# Values estimated by a neural network for materials that may not exist (not calculations)

* (100) orthorhombic Ru₅Rh₃ surface (Cmce): ML-r2SCAN surface energy 2.79 J/m2
* YTe3 (Pnma): ML-r2SCAN+rVV10 predicted band gap 0.00 eV
* amorphous SiO₂/HfO₂ with a mixed-oxide dipole layer (50% In, 50% Sc): ML-r2SCAN (remark: a learned potential made the glass; this method failed a lab check; the HfO2 is largely crystalline) threshold shift -0.121 V
* Zn (Fm-3m), dilute Ir solute: ML-r2SCAN heat of solution from its element -0.64 eV
* monoclinic Al₂CrCuSe₂S₂ (Pc): ML-r2SCAN electronic permittivity by r2SCAN 7.10
* glassy Te-Se-B (34 at.% Se and 9 at.% B, balance Te): ML-r2SCAN with HSE06's shift (remark: a learned potential made the glass; this method failed a lab check) predicted Tauc gap 0.75 eV
* Zr4MnIr3 (I4/mmm): ML-r2SCAN predicted band gap 0.00 eV
* hexagonal CdS(112̄0) grown on TiS₃(001), fit 2: ML-r2SCAN+rVV10 with HSE06 band edges valence offset (film less substrate) -0.55 eV
* orthorhombic CuTe₂Cl (Cmce): ML-r2SCAN+rVV10 (remark: without LO-TO splitting) top optical phonon 237 cm-1
* Sc(0001) contact to ML BiOI: ML-r2SCAN+rVV10 with HSE06 band edges (remark: this method failed a lab check) electron barrier -0.79 eV
* monoclinic Ba₈In₂Ga (C2/m): ML-r2SCAN bulk modulus 14.9 GPa
* Fe6GaN (R-3): ML-r2SCAN bulk modulus 168 GPa
* Ti with Ir in solid solution (700 K): ML-r2SCAN free energy of segregation to grain boundaries -0.53 eV
* YOI (P4/nmm): ML-r2SCAN+U hole mass 0.91 m_e
* PbHfCl6 (P21): ML-r2SCAN+rVV10 mean electron mass 3.2 m_e
* glassy boron aluminum sodium oxide (Al/(B+Al+Na) = 0.34, Na/(B+Al+Na) = 0.3): ML-r2SCAN+rVV10 (remark: a learned potential made the glass) density 2.31 g/cm³
* Y3Sn5Sb3Pd6 (Fmmm): ML-r2SCAN predicted band gap 0.00 eV
* tetragonal AgCd₂GaTe₄ (I4̄2m), Vac_Te center, optimal growth conditions for forming the defect: ML-r2SCAN+rVV10 with HSE06 band edges (remark: further charges may be stable) formation energy with Fermi level in mid gap 2.19 eV
* Mn in Al at 500 K: ML-r2SCAN free energy of segregation to grain boundaries -0.10 eV
* monoclinic Cs₂NpP₂S₂O₁₅ (Pm), F_S center: ML-HSE06 (remark: further charges may be stable) transition level above valence band (+1/0) 1.31 eV
* monoclinic BaGa₄O₇ (C2/c), Cl_O center: ML-r2SCAN with HSE06 band edges (remark: further charges may be stable) transition level above valence band (+1/0) 4.06 eV
* c-BN(110)/WRh₃ interface: ML-r2SCAN interface energy 4.16 J/m²
* orthorhombic Ca₅In₂Bi₆ (Pbam): ML-r2SCAN shear modulus 19.4 GPa
* glassy SiTaYON (23.3 at.% Si, 6.9 at.% Ta, 6.2 at.% Y, 44.5 at.% O and 19.1 at.% N): ML-r2SCAN (remark: a learned potential made the glass) formation energy -2.43 eV/atom